Task: estimate the ML-r²SCAN+rVV10 result for orthorhombic Ca3InSe2 (Immm).
Answer: reflectance (450 nm) 25.7 %